However they are worded, all statements below give machine-learned estimates of the named method's results, not calculations or measurements. Some random noise has been added.

For a single ruthenium interstitial added to a vacancy decorated with four Mg on adjacent substitutional sites in Si (remark: all defects neutral), the ML-predicted HSE interstitial trapping energy is about 3.07 eV.
Question: For the Al3Sc (111)/WSi-terminated W5Si3 (110) stack with hydrogen at 0.40 monolayer coverage between the layers (remark: not checked against measurements), what is the interfacial work of separation (both surfaces relaxed, impurity retained by the one that binds it more strongly) in ML-predicted r²SCAN? Answer: 2.5 J/m^2.
ML-predicted HSE puts the E_bind for neutral pair from neutral constituents (energy cost of separating the pair) for As at the Ge position complexed with Hf at the Ge position in zinc-blende Si0.5Ge0.5 (ordered alloy) at about 0.7 eV.
As for a single sulfur atom replacing Si at the interface that SiGe (001) forms with La0.6Sc0.4O1.5 (remark: an idealized interface; a learned potential made the glass), the solute segregation energy (energy with the dopant at its preferred interface site less that with it in the semiconductor) with ML-predicted r²SCAN comes out at about -1.51 eV.
For an interstitial ruthenium atom at the interface of Ge (001) with an overlayer of Zr2Si (remark: an idealized interface), the interfacial segregation energy at the ML-predicted r²SCAN level of theory is -3.39 eV.
The ML-predicted r²SCAN number for the interface segregation energy (referenced to the dopant inside the semiconductor, negative if the best interface site attracts it) of the silver interstitial at the interface that SiGe3 (001) forms with Y0.8Ta0.2O1.7 (remark: an idealized interface; a learned potential made the glass) is -1.5 eV.
Entry for a complex of an added chlorine atom on top of the layer and one titanium atom adsorbed on the sheet at nearest-neighbour separation in monolayer MoS2: ML-predicted HSE pair dissociation energy (energy needed to split the neutral pair into isolated neutral defects) = 4.4 eV.
Note that the ML-predicted HSE overall binding energy for a cluster of one Mg and two As substituted next to a vacancy in diamond cubic silicon (Fd$\bar{3}$m, No. 227) (remark: all defects neutral) is 5.9 eV.
The ML-predicted r²SCAN functional places the solute segregation energy (energy with the dopant at its preferred interface site less that with it in the semiconductor) for the CoSi2/Ge (001) interface with interstitial carbon (remark: an idealized interface) at -3.7 eV.
ML-predicted r²SCAN+rVV10 relaxed adhesion energy (work per area to split the interface, minimized over which surface keeps the impurity) for Y2Si2O7 (110) coated with Pt3Sn (111), with a sheet density of 1.3e15 hydrogen atoms per cm² at the boundary (remark: this method failed a lab check: a work of adhesion's change between two substrates): about 0.89 J/m^2.
The ML-predicted HSE number for the pair binding energy (energy of the isolated neutral defects minus that of the neutral pair) of the nearest-neighbour pair of antimony on the S sublattice and fluorine occupying one S site in monolayer MoS2 is 1.49 eV.
Estimated pair binding energy (energy of the isolated neutral defects minus that of the neutral pair) for a pair of adjacent defects in monolayer MoSe2 comprising the hydrogen adatom and the N_Se substitutional defect (ML-predicted HSE): 2.8 eV.
In the case of a substitutional tellurium atom at the buried interface of La5Si3-covered Si (001) (remark: an idealized interface), the dopant segregation energy (positive if the dopant prefers the semiconductor interior to every interface site) from ML-predicted r²SCAN is about -2.9 eV.
Going by ML-predicted r²SCAN, the relaxed separation energy per unit area for the Cu (111)/AlF3 (01-12) stack with chlorine at a coverage of 2/3 ML between the layers (remark: not checked against measurements) should be 0.3 J/m^2.
Entry for a nearest-neighbor Alᵢ–Ru_Si pair in elemental silicon: ML-predicted HSE binding energy (positive if they attract) (between neutral defects) = about 2.52 eV.
